Surrogate-model predictions

HoRh (110) on ε-GaSe (0001) / ML-predicted r2SCAN+rVV10 (remark: this method failed a lab check: work of separation) / work per unit area to separate the interface into two free surfaces 1.09 J m⁻²
PtSb (10-10) on palladium monogermanide (101) / ML-predicted r2SCAN+rVV10 / work per unit area to separate the interface into two free surfaces 1.55 J m⁻²